## MgB2 (10-11) grown on AgAlSe2 (101)
ML-r2SCAN+rVV10 results
remark: this method failed a lab check
work of interfacial separation: 1.3 J/m2

## TiSb2 (101) grown on BeO (10-10)
ML-r2SCAN+rVV10 results
remark: this method failed a lab check
work of interfacial separation: 0.6 J/m2